compound, theory, remark, n-type Schottky barrier [eV]
"Y₂C/Si(111) stack, with interfacial Se", ML-r2SCAN with HSE06 band edges, this method failed a lab check, 0.37
"CoAl/Si(111) stack, with interfacial Er", ML-r2SCAN with HSE06 band edges, this method failed a lab check; 4f levels left out, 0.31
TiGa₃/N-terminated diamond(111) stack, ML-r2SCAN with HSE06 band edges, this method failed a lab check, 0.93
W₂B/F-terminated diamond(111) stack, ML-r2SCAN with HSE06 band edges, this method failed a lab check, 0.87
NiSb2 on AlN(10-10), ML-r2SCAN with HSE06 band edges, this method failed a lab check, 2.78
CuTe/N-terminated diamond(110) stack, ML-r2SCAN with HSE06 band edges, this method failed a lab check, 2.31
Au₃In/c-BN(110) stack, ML-r2SCAN with HSE06 band edges, this method failed a lab check, 2.15
ZrGe₂/ZnO(0001) stack, ML-r2SCAN with HSE06 band edges, this method failed a lab check, -0.88
"Hf₅Si₃/Si(100) stack, with interfacial Au", ML-r2SCAN with HSE06 band edges, this method failed a lab check, 0.39
CaAg/Si(111) stack, ML-r2SCAN with HSE06 band edges, this method failed a lab check, 0.43
W5Si3 on InAlAs2(001), ML-r2SCAN with HSE06 band edges, this method failed a lab check, 0.59
La/AlN(000-1) stack, ML-r2SCAN with HSE06 band edges, this method failed a lab check, 2.44
V₃Ir/c-BN(001) stack, ML-r2SCAN with HSE06 band edges, this method failed a lab check, 3.37
ZrB2 on 3C-SiC(110), ML-r2SCAN with HSE06 band edges, this method failed a lab check, 0.68
Ta₂Ni/N-terminated diamond(100) stack, ML-r2SCAN with HSE06 band edges, this method failed a lab check, 3.44
Pd2Ga on SiGe(001), ML-r2SCAN with HSE06 band edges, this method failed a lab check, 0.75